crystal; symmetry; theory; remark; result
Al3Ca4; R-3m, rhombohedral; ML-r²SCAN; -; Fermi-surface rms average of vF 4.0 ×10⁵ m/s
Fe2Cs2Sb2O7; P-3m1, trigonal; ML-r²SCAN; -; ionic contribution to the dielectric constant 4.4
Ga2BeGe2As4; P-42_1m, tetragonal; ML-r²SCAN+rVV10; -; D_calc 5.1 g/cm^3
TiSm2MgO6; R3, rhombohedral; ML-r²SCAN; -; speed of longitudinal sound waves 6.3 km s⁻¹
baddeleyite-structured HfO2 (−111) with a K (110) overlayer; -; ML-r²SCAN+rVV10; this method failed a lab check; wetting angle θ 0 deg
Rb2Hf2Mg2ZnSe6O2; I-42d; ML-r²SCAN; -; c-axis hole effective mass 4 mₑ
Al3Ga4AgEu2; P-4m2, tetragonal; ML-r²SCAN; -; wavelength of the reflectance dip 638 nm
La2Co10Cu3Ni3As4; P-4m2; ML-r²SCAN; -; stiffness coefficient c11 239 GPa
Ca2Rh4AuSn3; P-4m2; ML-r²SCAN; -; Poisson's ratio σ 0.39
Bi4Zr10Hf8Sb3O50; C2/c, monoclinic; ML-vdW-DF-cx; -; predicted minimum vertical gap between the valence and conduction bands 1.1 eV
Sr3Mn3(TeO6)(PO4)2; P321; ML-r²SCAN+U and HSE06; -; band center of the strongest IR absorption 933 cm^-1
Bi2Nb3Hf3Y3S4; P-3m1, trigonal; ML-r²SCAN; -; bulk resistivity times mean free path along the axis where the product is largest 66 ×10⁻¹⁶ Ω m²